Rough figures, taken from calculations and perturbed at random

With approximate HSE06, we obtain for H in an interstitial position neighboring a C dopant on an O site in α-quartz SiO2 [P3_221, trigonal] (remark: the host may rearrange around C_O–H_i(-3); C_O–H_i(-3) may not be converged; at or just beyond a band edge in HSE06) a charge-state transition level (3−/1−) referenced to the VBM of 8.2 eV.
With approximate HSE06, we obtain for a Li dopant on an Al site neighboring a Ge dopant on an Al site in AlN an association energy (> 0 is attractive) for Fermi energy at the conduction band edge of -0.52 eV.
Calculations on Cu in an interstitial position neighboring a N dopant on an O site in m-HfO2 with approximate HSE06 (remark: the host may rearrange around N_O–Cu_i(+6); N_O–Cu_i(+6) may not be converged; N_O–Cu_i(+5) may not be converged) yield a charge-state transition level (5+/6+) referenced to the VBM of 1.13 eV.
Calculations on an O vacancy neighboring a Ga dopant on an Al site in theta-Al2O3 with approximate HSE06 (remark: Ga_Al–v_O(+2) has rearranged away from the named sites) yield an association energy (> 0 is attractive) for Ga_Al^0 + V_O^2+ -> (Ga_Al-V_O)^2+ of 0.43 eV.
With approximate r2SCAN, we obtain for Mn_i migration in Si (1+ charge state, unpaired electrons: 4) a 3D migration energy barrier Em of 0.93 eV.
Calculations on a N dopant on an O site neighboring a C dopant on an O site in ordered Hf0.5Zr0.5O2 [Pc, monoclinic] (chemically ordered alloy) with approximate HSE06 (remark: the host may rearrange around C_O(+4); a level of C_O–N_O may be missing) yield an association energy (> 0 is attractive) for Fermi energy at mid-gap of 2.44 eV.